Estimated by a model fitted to DFT

ML-r2SCAN gives interstitial B atoms in the +3 charge state in rutile GeO2 a migration barrier of 1.04 eV.